| Crystal | Space group | System | Functional | Result |
|---|---|---|---|---|
| Mg2HfPd3 | Cmmm | (100) face | ML-DFT (PBEsol) | work function φ 4.13 eV |
| Mg2ZnSnF8 | P1 | (010) surface, from the bulk band edges | ML-hybrid DFT (HSE06) | valence band maximum below the vacuum level 7.12 eV |